At the ML-r2SCAN level, a film of ZrRu2 on O-terminated diamond (001) shows a specific interface energy γi of -3.91 J m⁻².